Estimated by a model fitted to DFT

tetragonal CuGaS2 (110) on top of rhombohedral RbSmO2 (10-14) | surrogate r2SCAN+rVV10 | work of separation (WoS) 0.77 J/m²
cubic BeSe (110) on top of tetragonal PtS (101) | surrogate r2SCAN+rVV10 | work of separation (WoS) 0.44 J/m²
orthorhombic Pt3Ge2 (101) on top of Co2Si-type Ni2Ge (100) | surrogate r2SCAN+rVV10 | work of separation (WoS) 2.42 J/m²
monoclinic NbAs2 (20-1) on top of tetragonal Sr4P2O (101) | surrogate r2SCAN+rVV10 (remark: this method failed a lab check: work of separation) | work of separation (WoS) 1.09 J/m²